Surrogate-model predictions

compound & method & remark & work of separation W$_{sep}$ [J m-2] \\
\hline
Fm-3m Pt(111) on Pm-3m SrMg(111) & surrogate r²SCAN+rVV10 & - & 3.66 \\
cubic NbC(100) with a rutile-type RuO$_{2}$(110) overlayer & surrogate r²SCAN+rVV10 & - & 2.13 \\
P63/mmc Ru(10-10) on Pm-3n Nb3Sn(100) & surrogate r²SCAN+rVV10 & - & 4.92 \\
tetragonal Ca$_{4}$Sb$_{2}$O(001) with a cubic LaS(100) overlayer & surrogate r²SCAN+rVV10 & this method failed a lab check: work of separation & 0.59 \\
α-Ti$_{3}$SiC$_{2}$(0001) with a pyrite-type PdSb$_{2}$(111) overlayer & surrogate r²SCAN+rVV10 & - & 3.43 \\
cubic LiCl(100) with a half-Heusler NbFeSb(100) overlayer & surrogate r²SCAN+rVV10 & - & 0.63 \\
rhombohedral NaYS$_{2}$(0001) with a rhombohedral Bi(0001) overlayer & surrogate r²SCAN+rVV10 & this method failed a lab check: work of separation & 0.31 \\
Hf(0001) on Ta-ended Ta2N(10−11) (ε-Fe2N structure) & surrogate r²SCAN+rVV10 & this method has passed no lab check, and failed one on pairs that react & 4.47 \\
half-Heusler HoNiSb(110) with a fcc Cu(110) overlayer & surrogate r²SCAN+rVV10 & this method failed a lab check: work of separation & 2.59 \\
body-centered cubic W(110) with a cubic ZrRh$_{3}$(100) overlayer & surrogate r²SCAN+rVV10 & - & 5.57 \\
TiAl(101)/LaInO$_{3}$(100) & surrogate r²SCAN+rVV10 & this method failed a lab check: a work of adhesion's change between two substrates & 2.73 \\
body-centered cubic K(111) with a monoclinic Co$_{2}$Al$_{9}$(101) overlayer & surrogate r²SCAN+rVV10 & - & 0.94 \\
cubic ScPt$_{3}$(111) with a B2 TbZn(111) overlayer & surrogate r²SCAN+rVV10 & - & 3.45 \\
orthorhombic YAlO$_{3}$(100) with a hexagonal V$_{2}$AlC(0001) overlayer & surrogate r²SCAN+rVV10 & this method failed a lab check: work of separation & 2.25 \\
tetragonal Zr$_{3}$GeO$_{8}$(101) with a hexagonal Zr$_{3}$Al$_{3}$C$_{5}$(0001) overlayer & surrogate r²SCAN+rVV10 & this method failed a lab check: work of separation & 2.55 \\
half-Heusler ZrCoBi(110) with a delafossite PtCoO$_{2}$(01$\bar{1}$2) overlayer & surrogate r²SCAN+rVV10 & this method failed a lab check: work of separation & 2.91 \\